Compound, Space group, Case, Method, Remark, Result
monoclinic NiTiCa₁₁Ge₃O₂₀, C2/c, -, ML-r2SCAN+rVV10, -, predicted band-gap energy 2.6 eV
(103̄) monoclinic BiGaPd₃ surface, P2₁/m, -, ML-r2SCAN+rVV10, -, surface energy σ 1.2 J m-2
monoclinic Mg₉Na₁₅SbP₂N₃, Cm, -, ML-DFT (r2SCAN), -, predicted band-gap energy 0.0 eV
monoclinic MgSiAsP, Cc, Li incorporated on the Mg sublattice, ML-hybrid DFT (HSE06), further charges may be stable, (+1/0) thermodynamic transition level above the valence band edge 0.0 eV
monoclinic Mg₃Se₂S, Cc, -, ML-r2SCANh, -, static relative permittivity 6.5
Zr, P63/mmc, dilute Ag solute, ML-DFT (r2SCAN), -, solution energy relative to the elemental solute 0.3 eV
rhombohedral PbGeS₂, R3m, -, ML-DFT (r2SCAN), without LO-TO splitting, ω_max(Γ) 288 1/cm
amorphous B39Si32Ge18Al11 oxide, -, -, ML-r2SCAN+rVV10, a learned potential made the glass, material density 2.4 g/cc
Pmmn CrSBr(001) on P-4m2 AlGaAs2(100) [zincblende (110)], -, -, ML-r2SCAN+rVV10 with HSE06 band edges, -, valence band discontinuity ΔEv (positive if higher in the film) -1.4 eV
Sn(100)–monolayer h-BN interface, -, -, ML-r2SCAN+rVV10 with HSE06 band edges, this method failed a lab check, Schottky barrier Φn 2.8 eV
C11H13NO, P21, at 300 K, ML-DFT (r2SCAN), -, isotopically pure lattice thermal conductivity 1.6 W/m·K
triclinic MgZnMnP₂O₈, P1̄, -, ML-r2SCAN+U and HSE06, -, optical permittivity ε_opt 2.8
tetragonal ordered SrPd₂Ge₁.₅Sn₀.₅, P4̄m2, -, ML-DFT (r2SCAN), -, ΔEf -0.7 eV atom⁻¹
Zr10Ca7, C2/m, -, ML-DFT (r2SCAN), -, electrical resistivity at 300 K 151 μΩ cm
As₂Te₃(001) on top of KAuO₂(011), -, -, ML-r2SCAN+rVV10 with HSE06 band edges, -, valence band discontinuity ΔEv (positive if higher in the film) 1.7 eV
monolayer MoSSe (S side down) on ZrSiTe, -, -, ML-r2SCAN+rVV10 with HSE06 band edges, this method failed a lab check, Schottky barrier Φn 0.6 eV